Estimates, from a fitted model

# ML-estimated thermal conductivity k [W/(m K)]; ML-estimated bulk modulus [GPa]
Ti0.16Cr1.84TeO6 is 12.4 200
Mn2Pt3Se8 is 2.03 51
Ni5Al2P is 15.0 180
Zn0.76Mg0.24Se is 5.00 60
Hf1.2Mo0.8P is 12.8 190
AlO0.06N0.94 is 49.1 210
Na0.99Rb0.01F is 13.1 47
Tl2In2GeTe6 is 0.373 20
Li0.87InAg0.13Se2 is 2.18 35
In1.0528Si0.0672Ir0.98Al0.9 is 19.9 150
Hg3PSe4Br (P2_13) is 0.364 29
SbSe is 1.03 40
KTbGeW2O10 is 2.30 110
SnAg2Tl2S4 is 0.392 27
Ba2Zn4In3Sb7 is 1.13 42
Cu0.45Ag0.5InSe1.5Te0.5 is 1.12 47
Na2Ga2B2O7 is 3.38 59
Tl4Ge6Sb8SeS25 is 0.68 22
NaSmTi2O6 is 1.90 160
BeNa2SnS4 is 2.03 34
N0.98P0.02 is 1.63 3.1
Gd0.83Ga1.17Se3 is 1.02 52
Ni0.96Zn0.04O is 18.5 190
SbF5 (C2/m) is 2.58 15
CuNi2P2O8 is 4.00 90
TeN is 5.2 24
Mg12Ge17(Tb4O29)2 is 3.24 120
DyNaP2 is 4.32 56
CaV4Co6O20 is 4.11 120
Te0.75W0.25O2 is 1.99 49
SrMg2Bi2 is 3.82 36
Ca7Zr9CO27 is 2.62 150